# ML estimates (not simulated directly)

AlGaAs (Al fraction 0.625)/Al₀.₄₃₇₅Ga₀.₅₆₂₅As₀.₅₆₂₅P₀.₄₃₇₅ heterojunction on AlP₀.₈₇₅Sb₀.₁₂₅(110)
functional: ML-HSE06 + SOC
remark: this method failed a lab check
conduction band offset (Al₀.₄₃₇₅Ga₀.₅₆₂₅As₀.₅₆₂₅P₀.₄₃₇₅ relative to Al₀.₆₂₅Ga₀.₃₇₅As): 0.1 eV

Nd₂BeO₄ (space group P2₁/c), (100) facet
functional: ML-r²SCAN
surface energy per unit area: 1.1 J m⁻²

Tl (0001)/HfN (001) stack
functional: ML-r2SCAN+rVV10
remark: this method failed a lab check
W_sep: 1.3 J m⁻²

CsSr₄Bi₆As (space group C2/m)
functional: ML-r²SCAN
G: 12 GPa